Rough figures, taken from calculations and perturbed at random

monoclinic hafnium(IV) oxide, W(Hf)–H(i) complex
functional: approximate HSE06
binding energy (positive if they attract) (W_Hf(+1) + H_i(-1) → W_Hf–H_i(0)): 0.9 eV